## trigonal NiTe2(0001)/c-BN(110) interface
ML-r2SCAN+rVV10 with HSE06 band edges results
remark: this method failed a lab check
barrier height ΦBn: 2.49 eV

## orthorhombic ZrGe2(021)/rhombohedral GeSb2Te4(0001) interface
ML-r2SCAN+rVV10 with HSE06 band edges results
remark: this method failed a lab check
barrier height ΦBn: 0.04 eV

## Cmcm ZrSi2(001) on Fm-3m SrSe(100)
ML-r2SCAN+rVV10 with HSE06 band edges results
remark: this method failed a lab check
barrier height ΦBn: 1.28 eV

## hexagonal PtSb(10-10)/trigonal Ge2Sb2Te5(0001) interface
ML-r2SCAN+rVV10 with HSE06 band edges results
remark: this method failed a lab check
barrier height ΦBn: 0.14 eV

## Pnma NiSi(111) on P-3c1 Mg4Nb2O9(0001)
ML-r2SCAN+rVV10 with HSE06 band edges results
remark: this method failed a lab check
barrier height ΦBn: 1.44 eV

## hexagonal Hf(0001)/cubic PoO2(111) interface
ML-r2SCAN+rVV10 with HSE06 band edges results
remark: this method failed a lab check
barrier height ΦBn: -0.06 eV

## hexagonal WB2(10-12)/cubic LaN(100) interface
ML-r2SCAN+rVV10 with HSE06 band edges results
remark: this method failed a lab check
barrier height ΦBn: -0.36 eV

## hexagonal MoC(11-20)/palmierite-type Ba3P2O8(0001) interface
ML-r2SCAN+rVV10 with HSE06 band edges results
remark: this method failed a lab check
barrier height ΦBn: 2.61 eV

## tetragonal Zr9S2(001)/tetragonal AlGaAs2(112) [zincblende (110)] interface
ML-r2SCAN+rVV10 with HSE06 band edges results
remark: this method failed a lab check
barrier height ΦBn: 0.83 eV

## Fd-3m TiW(111) [bcc (111)] on P63/mmc BN(0001)
ML-r2SCAN+rVV10 with HSE06 band edges results
remark: this method failed a lab check
barrier height ΦBn: 1.62 eV

## tetragonal CoPt(101)/hexagonal AlN(11-20) interface
ML-r2SCAN+rVV10 with HSE06 band edges results
remark: this method failed a lab check
barrier height ΦBn: 3.14 eV

## Cmmm BiTi8O7(010) on P21 Te2O5(001)
ML-r2SCAN+rVV10 with HSE06 band edges results
remark: this method failed a lab check
barrier height ΦBn: 0.55 eV

## Im-3m Nb(110) on I4/mmm K2UO4(001)
ML-r2SCAN+rVV10 with HSE06 band edges results
remark: this method failed a lab check
barrier height ΦBn: 0.56 eV

## tetragonal V8N(100)/tetragonal CdSnP2(110) interface
ML-r2SCAN+rVV10 with HSE06 band edges results
remark: this method failed a lab check
barrier height ΦBn: 0.27 eV

## orthorhombic W2C(101)/hexagonal ZnS(0001)A [4H polytype] interface
ML-r2SCAN+rVV10 with HSE06 band edges results
remark: this method failed a lab check
barrier height ΦBn: 1.54 eV

## hexagonal Ti2AlC(0001)/tetragonal SrTiN2(001) interface
ML-r2SCAN+rVV10 with HSE06 band edges results
remark: this method failed a lab check
barrier height ΦBn: -0.06 eV

## cubic TaN(100)/cubic AlAs(100) interface
ML-r2SCAN+rVV10 with HSE06 band edges results
remark: this method failed a lab check
barrier height ΦBn: 0.97 eV

## AuCu3-type TmIn3(110)/Ruddlesden-Popper Ca3Ti2O7(100) interface
ML-r2SCAN+rVV10 with HSE06 band edges results
remark: this method failed a lab check; 4f levels left out
barrier height ΦBn: 0.16 eV

## C15 NdMg2(100)/orthorhombic SrSnO3(010) interface
ML-r2SCAN+rVV10 with HSE06 band edges results
remark: this method failed a lab check; 4f levels left out
barrier height ΦBn: -0.38 eV

## rhombohedral Bi3Se4(0001)/monoclinic HgCdO2(010) interface
ML-r2SCAN+rVV10 with HSE06 band edges results
remark: this method failed a lab check
barrier height ΦBn: 0.48 eV

## fcc Ag(100)/orthorhombic GeS(100) interface
ML-r2SCAN+rVV10 with HSE06 band edges results
remark: this method failed a lab check
barrier height ΦBn: 0.65 eV

## orthorhombic CuTe(001)/tetragonal La2Pd2O5(100) interface
ML-r2SCAN+rVV10 with HSE06 band edges results
remark: this method failed a lab check
barrier height ΦBn: 1.66 eV

## P6/mmm VB2(10-11) on Fm-3m ZrO2(111)
ML-r2SCAN+rVV10 with HSE06 band edges results
remark: this method failed a lab check
barrier height ΦBn: 1.39 eV

## Fm-3m Ac(111) on R-3m CaGa2As2(10-14)
ML-r2SCAN+rVV10 with HSE06 band edges results
remark: this method failed a lab check
barrier height ΦBn: 0.65 eV

## orthorhombic CaTi2O4(001)/cubic MgAl2O4(110) interface
ML-r2SCAN+rVV10 with HSE06 band edges results
remark: this method failed a lab check
barrier height ΦBn: 2.47 eV

## Pmmn CuTe(001) on C2/c YNbO4(010)
ML-r2SCAN+rVV10 with HSE06 band edges results
remark: this method failed a lab check
barrier height ΦBn: 1.64 eV

## P6/mmm TaB2(0001) on P63/mmc LaSeF(10-12)
ML-r2SCAN+rVV10 with HSE06 band edges results
remark: this method failed a lab check
barrier height ΦBn: 0.12 eV

## fcc Co(111)/cubic Cu3NbSe4(110) interface
ML-r2SCAN+rVV10 with HSE06 band edges results
remark: this method failed a lab check
barrier height ΦBn: 0.79 eV

## cubic La(111)/PbFCl-type LaSF(101) interface, fit 3
ML-r2SCAN+rVV10 with HSE06 band edges results
remark: this method failed a lab check
barrier height ΦBn: -0.30 eV

## cubic YPt3(110)/orthorhombic Ba2ZnSb2(010) interface
ML-r2SCAN+rVV10 with HSE06 band edges results
remark: this method failed a lab check
barrier height ΦBn: 0.31 eV

## fluorite-type NiSi2(111)/TiO2(101) [P4_2/mnm] interface
ML-r2SCAN+rVV10 with HSE06 band edges results
remark: this method failed a lab check
barrier height ΦBn: 0.38 eV

## hexagonal Ti5Si3(0001)/monoclinic ScAl3N4(010) [wurtzite (11-20)] interface
ML-r2SCAN+rVV10 with HSE06 band edges results
remark: this method failed a lab check
barrier height ΦBn: 1.84 eV